Approximate values from a learned model for materials that may not exist (not calculations)

| formula | symmetry | system | theory | result |
|---|---|---|---|---|
| P₂PtSeN₂O₅ | P2₁ | temperature: 300 K | ML-r2SCAN+rVV10 | isotopically pure lattice thermal conductivity 5.2 W/(m K) |
| Sr2O(O3) | Cmcm | at 300 K | ML-r2SCAN | isotopically pure lattice thermal conductivity 5.3 W/(m K) |
| BaThAs₂ | R3̄m | temperature: 300 | ML-r2SCAN+rVV10 | mean lattice thermal conductivity with one isotope of each element at 300 K by the Boltzmann equation in r2SCAN 6.4 W/(m K) |
| Sr₂Ti₂SnTe₂O₁₃ | P4₂/m | - | ML-r2SCAN+rVV10 | mean lattice thermal conductivity with one isotope of each element at 300 K by the Boltzmann equation in r2SCAN 3.16 W/(m K) |
| SbSiTe₃ | R3̄ | temperature: 300 K | ML-r2SCAN+rVV10 | isotopically pure lattice thermal conductivity 2.08 W/(m K) |
| Y₄C₃ | I4̄3d | - | ML-r2SCAN | mean lattice thermal conductivity with one isotope of each element at 300 K by the Boltzmann equation in r2SCAN 3.9 W/(m K) |
| ordered Cs₀.₄K₀.₆F | Cmmm | - | ML-r2SCAN | mean lattice thermal conductivity with one isotope of each element at 300 K by the Boltzmann equation in r2SCAN 1.17 W/(m K) |
| Hg2OCl | P2/c | - | ML-r2SCAN+rVV10 | mean lattice thermal conductivity with one isotope of each element at 300 K by the Boltzmann equation in r2SCAN 1.02 W/(m K) |
| Rb₄MgBi₂ | R3̄m | temperature: 300 | ML-r2SCAN | mean lattice thermal conductivity with one isotope of each element at 300 K by the Boltzmann equation in r2SCAN 0.55 W/(m K) |
| Ca₅Te₄SeS | I4/m | temperature: 300 K | ML-r2SCAN+rVV10 | isotopically pure lattice thermal conductivity 2.56 W/(m K) |
| YScSi2O7 | P2/c | - | ML-r2SCAN | mean lattice thermal conductivity with one isotope of each element at 300 K by the Boltzmann equation in r2SCAN 6.3 W/(m K) |
| K₃Sb₂P | P6̄2m | temperature: 300 K | ML-r2SCAN+rVV10 | isotopically pure lattice thermal conductivity 0.86 W/(m K) |
| AcLuO3 | P3m1 | temperature: 300 | ML-r2SCAN | mean lattice thermal conductivity with one isotope of each element at 300 K by the Boltzmann equation in r2SCAN 4.1 W/(m K) |
| YAgS₂ | P3m1 | temperature: 300 K | ML-r2SCAN | isotopically pure lattice thermal conductivity 1.24 W/(m K) |
| Na₂LaNpO₆ | P1̄ | temperature: 300 K | ML-r2SCAN | isotopically pure lattice thermal conductivity 1.94 W/(m K) |
| CsGeSb | P6₃mc | - | ML-r2SCAN+rVV10 | mean lattice thermal conductivity with one isotope of each element at 300 K by the Boltzmann equation in r2SCAN 1.91 W/(m K) |
| CaCd₃O₄ | P4̄3m | temperature: 300 K | ML-r2SCAN | isotopically pure lattice thermal conductivity 10.2 W/(m K) |
| K2BiNbO6 | R-3 | at 300 K | ML-r2SCAN+U | isotopically pure lattice thermal conductivity 3.3 W/(m K) |
| KAl2GeAs | P3m1 | temperature: 300 | ML-r2SCAN+rVV10 | mean lattice thermal conductivity with one isotope of each element at 300 K by the Boltzmann equation in r2SCAN 6.6 W/(m K) |
| LaPS₄ | I4₁/acd | temperature: 300 K | ML-r2SCAN+rVV10 | isotopically pure lattice thermal conductivity 2.19 W/(m K) |
| Nb₂Ir₂SnGe | Pm | temperature: 300 | ML-r2SCAN | mean lattice thermal conductivity with one isotope of each element at 300 K by the Boltzmann equation in r2SCAN 19.1 W/(m K) |
| Sr₄SnSe₂S₃ | P3m1 | temperature: 300 K | ML-r2SCAN+rVV10 | isotopically pure lattice thermal conductivity 2.72 W/(m K) |
| Sc₃LaO₆ | R3̄ | temperature: 300 K | ML-r2SCAN | isotopically pure lattice thermal conductivity 4.3 W/(m K) |
| Ba2MgS3 | Pnma | - | ML-r2SCAN+rVV10 | mean lattice thermal conductivity with one isotope of each element at 300 K by the Boltzmann equation in r2SCAN 2.56 W/(m K) |
| LiLaO2 | I-42d | temperature: 300 | ML-r2SCAN | mean lattice thermal conductivity with one isotope of each element at 300 K by the Boltzmann equation in r2SCAN 3.3 W/(m K) |
| In2SiO5 | Pnnm | - | ML-r2SCAN | mean lattice thermal conductivity with one isotope of each element at 300 K by the Boltzmann equation in r2SCAN 6.3 W/(m K) |
| Ba₃CaAl₈O₁₆ | P3̄1m | - | ML-r2SCAN | mean lattice thermal conductivity with one isotope of each element at 300 K by the Boltzmann equation in r2SCAN 3.07 W/(m K) |
| ErAsO₄ | I4̄m2 | temperature: 300 | ML-r2SCAN | mean lattice thermal conductivity with one isotope of each element at 300 K by the Boltzmann equation in r2SCAN 15.0 W/(m K) |
| Cs₃Li₃AsPSe₈ | Cm | temperature: 300 K | ML-r2SCAN+rVV10 | isotopically pure lattice thermal conductivity 0.41 W/(m K) |
| Mg₂Zn₆Sb₅As₃ | Pnnm | temperature: 300 K | ML-r2SCAN | isotopically pure lattice thermal conductivity 1.38 W/(m K) |
| K₅LaBi₄Te₁₀ | I4₁/a | - | ML-r2SCAN+rVV10 | mean lattice thermal conductivity with one isotope of each element at 300 K by the Boltzmann equation in r2SCAN 0.80 W/(m K) |
| RbAlF4 | P-62m | at 300 K | ML-r2SCAN | isotopically pure lattice thermal conductivity 2.44 W/(m K) |